Properties predicted by machine learning for real and hypothetical materials:

## amorphous Si62Al38 oxynitride with 24% N
ML-HSE results
remark: a learned potential made the glass
predicted energy gap including band tails: 4.7 eV